Estimates from a network trained on simulations for materials that may not exist:

- strontium vanadium oxide (SrV2O4) [I4_1/amd]: ML-hybrid DFT (HSE06) estimated band gap 2.69 eV
- Ba[B(OH)4](SO4)·H2O [P-1]: ML-hybrid DFT (HSE06) estimated band gap 6.93 eV
- sodium titanium selenide (Na6Ti2Se7) [C2/c]: ML-hybrid DFT (HSE06) estimated band gap 2.52 eV
- AsGaSiSn [I2_12_12_1]: ML-hybrid DFT (HSE06) estimated band gap 0.91 eV
- strontium zirconium niobium oxide (Sr2ZrNbO6) [C2/m]: ML-hybrid DFT (HSE06) estimated band gap 0.03 eV
- Na6Se6Si2SnTe3 [Cmc2_1]: ML-hybrid DFT (HSE06) estimated band gap 2.18 eV
- potassium hydrogen disulfate [Cc]: ML-hybrid DFT (HSE06) estimated band gap 7.68 eV
- barium tin ruthenium oxide (Ba2SnRuO6) [P2_1/c]: ML-hybrid DFT (HSE06) estimated band gap 1.62 eV
- lutetium vanadium indium oxide (LuV2InO8) [P-1]: ML-HSEsol estimated band gap 4.32 eV
- titanium zinc germanide (TiZn2Ge2) [Cmcm]: ML-hybrid DFT (HSE06) estimated band gap 0.00 eV
- Al2TiO5 [Cmcm]: ML-PBE0 estimated band gap 5.62 eV
- zinc gallium oxide (Zn4Ga2O7) [P6_3/mmc]: ML-hybrid DFT (HSE06) estimated band gap 2.71 eV
- potassium copper scandium sulfide (KCuSc2S4) [P-1]: ML-hybrid DFT (HSE06) estimated band gap 1.89 eV
- Na2TcPb intermetallic [Pmn2_1]: ML-hybrid DFT (HSE06) estimated band gap 0.00 eV
- K6Pb4Se18Te2U3 [P2_1/c]: ML-hybrid DFT (HSE06) estimated band gap 1.22 eV
- O15Ra5Sb4 [P-3m1]: ML-DD-r2SCANH with spin-orbit coupling estimated band gap 3.58 eV